IrSn deposited on Si (001) / ML-r²SCAN / interface energy E<sub>int</sub> -0.04 J/m^2
Sc<sub>5</sub>Pb<sub>3</sub> deposited on InAlP<sub>2</sub> (001) / ML-r²SCAN / interface energy E<sub>int</sub> -0.93 J/m^2
Y<sub>4</sub>Hf<sub>3</sub>O<sub>12</sub> (P-1, #2), point defect Sr<sub>Y</sub>, Δμ at the growth limit of lowest defect ΔH<sub>f</sub> / ML-r²SCAN with HSE06 band edges (remark: further charges may be stable) / defect formation enthalpy with the Fermi energy at midgap -0.13 eV
Tl<sub>2</sub>NiSiS<sub>4</sub> (I-42m, #121) / ML-r²SCAN / average electron effective mass 0.94 mₑ